Neural-network predictions (not simulated directly)

Within ML-HSE06+SOC, the junction between In<sub>0.5</sub>Ga<sub>0.5</sub>As<sub>0.9375</sub>Sb<sub>0.0625</sub> and GaAs<sub>1−x</sub>P<sub>x</sub> (x = 0.75), strained to GaAs (001) (remark: this method failed a lab check) is found to have a conduction band discontinuity ΔE<sub>c</sub> (positive if higher in GaAs<sub>0.25</sub>P<sub>0.75</sub>) of 0.52 eV.